Estimated by a model fitted to DFT

According to estimated r2SCAN+rVV10, P-6m2 MoP(10-11) on Pm-3m TaIr3(100) has a work per unit area to separate the interface into two free surfaces of 4.81 J m-2.